Estimated by a model fitted to DFT

## P4/mmm MnPd(110)/Pm-3m CoGa(110)
ML-predicted r²SCAN+rVV10 results
work of separation per unit area: 3.33 J m-2

## Ti-ended PbTiO3(100)–Ta(110) interface
ML-predicted r²SCAN+rVV10 results
remark: this method failed a lab check: a work of adhesion's change between two substrates
interface separation energy: 2.69 J m-2

## ScB2(10−11)–Li(110) interface
ML-predicted r²SCAN+rVV10 results
remark: this method has passed no lab check, and failed one on pairs that react
interface separation energy: 1.89 J m-2

## I4/mcm Zr2Ni(211) on Cmcm YSi(010)
ML-predicted r²SCAN+rVV10 results
work of separation per unit area: 2.41 J m-2

## R-3m Bi4Se3(0001)/Pnma NiSi(111)
ML-predicted r²SCAN+rVV10 results
work of separation per unit area: 1.32 J m-2

## P4/nmm InBi(001) on Pm-3m K3OI(100)
ML-predicted r²SCAN+rVV10 results
remark: this method failed a lab check: work of separation
work of separation per unit area: 0.68 J m-2

## Fm-3m Pt(111)/Pna21 CdP2(010)
ML-predicted r²SCAN+rVV10 results
remark: this method failed a lab check: work of separation
work of separation per unit area: 2.52 J m-2

## Pnma BiF3(010)/P21/c HfO2(11-1)
ML-predicted r²SCAN+rVV10 results
work of separation per unit area: 1.37 J m-2

## P63/mmc Ti(0001)/Fd-3m Ti2C(100)
ML-predicted r²SCAN+rVV10 results
work of separation per unit area: 3.73 J m-2

## P4/mmm CoPt(100) on Fm-3m CaF2(110)
ML-predicted r²SCAN+rVV10 results
remark: this method failed a lab check: work of separation
work of separation per unit area: 1.41 J m-2

## Fm-3m ThP(100) on P6/mmm HfB2(10-11)
ML-predicted r²SCAN+rVV10 results
work of separation per unit area: 2.15 J m-2

## I4/mmm ZrAl3(101) on Pm-3m CoAl(110)
ML-predicted r²SCAN+rVV10 results
work of separation per unit area: 3.15 J m-2